Approximate values: calculated results with some random noise added.

For reference, the approximate r2SCAN meta-GGA activation barrier for migration along the (0 0 1) plane (upper bound) for Sb hopping between interstitial positions in germanium dioxide (P4₂/mnm, rutile, charge state +5) is 2.9 eV.
Checked the approximate r2SCAN meta-GGA work of separation W_sep without relaxation for a largely disordered Tl₃Ni electrode on amorphous HfO₂, with 2 interfacial O atoms per nm² (remark: a learned potential made the glass) and got 1.46 J m-2.
The approximate PBE0 value of the ε(0/−) − E_v for the La-Y pair (La_Zr–Y_Zr) in zirconium silicate (I4₁/amd) is 1.20 eV.
The value we adopt for the approximate HSE06 + SOC valence band offset of In₀.₈₇₅Al₀.₁₂₅As₀.₉₃₇₅P₀.₀₆₂₅ with respect to InP of the interface of In₀.₈₇₅Al₀.₁₂₅As₀.₉₃₇₅P₀.₀₆₂₅ with InP grown on InP(110) is 0.54 eV.
Approximate r2SCAN+rVV10 predicts the work of interfacial separation for I-42m Cu2CdGeTe4(001) on Fm-3m K2O(110) to be about 0.7 J m-2.
The entry for In in place of Ge or Si at the interface of Si0.5Ge0.5 on Si(001) (1.69×10¹⁴ per cm²) (remark: the alloy is an ordered stand-in) records the approximate HSE06 hybrid DFT interface segregation energy E_seg with respect to bulk Si as -0.27 eV.
Here the interface segregation energy E_seg with respect to bulk Ge for C substituting for Ge or Si at the Ge/Si(001) heterointerface (1.69×10¹⁴ cm⁻²) is given by approximate r2SCAN meta-GGA as -0.4 eV.
Within the approximate r2SCAN meta-GGA approximation, the segregation energy at the most favourable site for Br in Ta at 650 K takes the value about -2.70 eV.
Checked the approximate r2SCAN+rVV10 with HSE06 band edges valence band offset of MoSe₂ with respect to Mo₀.₂₅W₀.₇₅Te₂ for the 2D heterostructure Mo₀.₂₅W₀.₇₅Te₂/MoSe₂ (remark: this method failed a lab check: barrier for holes) and got about -0.69 eV.
For N on O's site next to N on O's site in monoclinic ZrO2 (P21/c), approximate PBE0 gives the complex binding energy (isolated defects minus complex) for N_O⁻ + N_O⁻ -> (N_O-N_O)²⁻ as -0.21 eV.
